{"compound": "Hf3CeO8", "space_group": "P1, No. 1", "system": "Nb_Hf center, growth conditions giving the lowest defect formation energy", "method": "ML-r²SCAN with HSE06 band edges", "remark": "further charges may be stable", "defect formation energy E^f for a mid-gap Fermi level [eV]": -0.11}